| Compound | Symmetry | Case | Functional | Remark | Result |
|---|---|---|---|---|---|
| Fm-3m Au(111) on P63/mmc WSe2(0001), fit 2 | - | - | ML-r2SCAN+rVV10 | this method failed a lab check | ideal work of separation (W_sep) 0.62 J m⁻² |
| amorphous silicon yttrium oxynitride (Y/(Si+Y) = 0.15, N/(N+O) = 0.43) | - | - | ML-r2SCAN+rVV10 | a learned potential made the glass | formation energy -2.20 eV atom⁻¹ |
| Ni2Cu7 | P-31m, no. 162 | - | ML-r²SCAN | - | formation energy from the elements 0.03 eV atom⁻¹ |
| Fe5Al6 | Immm, no. 71 | - | ML-r²SCAN | - | estimated band gap Eg 0.00 eV |
| Mg4Rh2PtAu | R-3m | - | ML-r²SCAN | - | shear modulus 60 GPa |
| ScTiSb | P63/mmc, no. 194 | - | ML-r2SCAN+rVV10 | - | formation energy from the elements -0.71 eV atom⁻¹ |
| PdTe2/ZnO(0001) stack | - | - | ML-r2SCAN with HSE06 band edges | this method failed a lab check | Ec − EF at the interface -0.49 eV |
| Zr2MnFe | P4/mmm, no. 123 | (312) surface | ML-r²SCAN | - | workfunction 3.52 eV |
| hexagonal C(0001)/Ag2GeS3(110) | - | - | ML-r2SCAN+rVV10 with HSE06 band edges | this method failed a lab check | Ec − EF at the interface 0.20 eV |
| Sr3Al10Fe6Pd7 | P6/mmm, no. 191 | (10-10) surface | ML-r²SCAN | - | workfunction 3.53 eV |
| Ca3Sn2O7 | Cmcm, no. 63 | migration of the Ca interstitial, ion charge: 2, path: the easiest | ML-HSE06 on a learned potential's paths | - | activation energy for migration 1.02 eV |
| La(111) deposited on LiYF4(112) (scheelite structure) | - | - | ML-r2SCAN+rVV10 | this method failed a lab check | separation work 0.72 J m⁻² |